Estimates, from a fitted model

For each compound: ML-estimated stiffness coefficient C44 [GPa]; ML-estimated volume per atom [Å³]; ML-estimated thermal conductivity [W/m·K]
Sc$_2$Cl$_{17}$ (P6$_3$/mmc) = 3.62, 28.7, 1.4
Ba$_{0.3}$Sr$_{0.7}$ = 8.8, 57.4, 12
N$_2$Al$_{19.998}$Ga$_{0.202}$ = 42.9, 15.87, 45
CaMn = 21.7, 26.4, 5.9
HgTe$_{0.19}$S$_{0.81}$ = 16.8, 26.5, 0.63
Ni0.82Cr0.18 = 143, 11.09, 33
TaMn = 101, 14.25, 48
Li$_{0.95}$Na$_{0.05}$Br = 18.0, 21.3, 1.3